Approximate values from a learned model for real and hypothetical materials.

ML-DFT-r2SCAN predicts that a (101̄)-oriented surface of tristrontium uranate (P2₁/c, monoclinic) has a filled surface states above valence top of 0.64 eV.
ML-DFT-r2SCAN gives a (100)-oriented surface of SrSi₇As₁₀ (Pc, monoclinic) a filled surface states above valence top of 0.173 eV.
ML-DFT-r2SCAN gives a (101̄4)-oriented surface of MgAl₂O₇B₂ (R32, rhombohedral) a filled surface states above valence top of 0.70 eV.
ML-r²SCAN+U gives a (101̄)-oriented surface of NiMg₂O₃ (C2/m, monoclinic) a filled surface states above valence top of 0.172 eV.
ML-r²SCAN+rVV10 gives the (101) surface of Sr2TeSe (I-42d) a filled surface states above valence top of 0.477 eV.
ML-r²SCAN+U gives a (100)-oriented surface of B₂AlVO₆ (C2/c, monoclinic) a filled surface states above valence top of 0.532 eV.
ML-DFT-r2SCAN predicts that a (010)-oriented surface of RbNpO₅C (Pmn2₁, orthorhombic) has a filled surface states above valence top of 0.378 eV.
ML-r²SCAN+U gives a (101̄1)-oriented surface of triple perovskite Ta₂NiSr₃O₉ a filled surface states above valence top of 0.193 eV.
ML-DFT-r2SCAN predicts that a (010)-oriented surface of ZnCaSi₂O₆ (C2/c, monoclinic) has a filled surface states above valence top of 0.281 eV.
ML-r²SCAN+U gives the (001) surface of Sr3V2O8 (C2/c) a filled surface states above valence top of 0.238 eV.
ML-DFT-r2SCAN predicts that a (101)-oriented surface of rubidium tellurate (Pnma, orthorhombic) has a filled surface states above valence top of 0.62 eV.
ML-DFT-r2SCAN predicts that a (010)-oriented surface of TiHgY₂O₆ (P2₁/c, monoclinic) has a filled surface states above valence top of 0.237 eV.
ML-DFT-r2SCAN gives a (0001)-oriented surface of Ca₃PC₃N₃ (P6₃/m, hexagonal) a filled surface states above valence top of 0.281 eV.
ML-r²SCAN+U predicts that a (011̄2)-oriented surface of cadmium metagermanate (R3̄, rhombohedral) has a filled surface states above valence top of 0.321 eV.
ML-DFT-r2SCAN predicts that a (011)-oriented surface of BiSO₄F (P1̄, triclinic) has a filled surface states above valence top of 0.378 eV.
ML-DFT-r2SCAN predicts that a (100)-oriented surface of ZrMg₂O₄ (P4₁22, tetragonal) has a filled surface states above valence top of 0.397 eV.
ML-r²SCAN+rVV10 gives a (010)-oriented surface of Rb₂Ge₂O₅ (C2/c, monoclinic) a filled surface states above valence top of 0.272 eV.
ML-DFT-r2SCAN gives the (010) surface of BaPO2(AsO4) (P21/c) a filled surface states above valence top of 0.450 eV.
ML-r²SCAN+rVV10 gives a (100)-oriented surface of URb₂Cl₅ (Pnma, orthorhombic) a filled surface states above valence top of 0.224 eV.
ML-DFT-r2SCAN gives a (110)-oriented surface of PaGaO₄ (I4₁md, tetragonal) a filled surface states above valence top of 0.193 eV.
ML-r²SCAN+U predicts that the (110) surface of Ti2As2O7 (C2/m) has a filled surface states above valence top of 0.166 eV.
ML-r²SCAN+U predicts that a (201̄)-oriented surface of CrFe₄LiO₈ (C2/m, monoclinic) has a filled surface states above valence top of 0.329 eV.
ML-DFT-r2SCAN predicts that the (100) surface of Nd2O3 (C2/m) has a filled surface states above valence top of 0.316 eV.
ML-r²SCAN+U gives a (010)-oriented surface of HfNi₃O₅ (C222₁, orthorhombic) a filled surface states above valence top of 0.300 eV.
ML-DFT-r2SCAN predicts that a (100)-oriented surface of Fe₄YLaCa₂F₁₂ (P2₁/c, monoclinic) has a filled surface states above valence top of 0.153 eV.
ML-DFT-r2SCAN predicts that a (101̄0)-oriented surface of K₁₂OS₅ (P6̄2m, hexagonal) has a filled surface states above valence top of 0.282 eV.
ML-DFT-r2SCAN gives a (111̄)-oriented surface of ZnCaGe₂O₆ (C2/c, monoclinic) a filled surface states above valence top of 0.212 eV.
ML-DFT-r2SCAN predicts that the (11-20) surface of MgTiO3 (R3c) has a filled surface states above valence top of 0.390 eV.
ML-DFT-r2SCAN gives a (110)-oriented surface of calcium orthovanadate (Cmce, orthorhombic) a filled surface states above valence top of 0.454 eV.
ML-DFT-r2SCAN gives the (001) surface of ZnAl2Se2O2 (C2) a filled surface states above valence top of 0.514 eV.
ML-DFT-r2SCAN predicts that the (011) surface of BaCu2Ge2O7 (Pnma) has a filled surface states above valence top of 0.285 eV.
ML-DFT-r2SCAN predicts that the (210) surface of K3OCl (Pm-3m) has a filled surface states above valence top of 0.284 eV.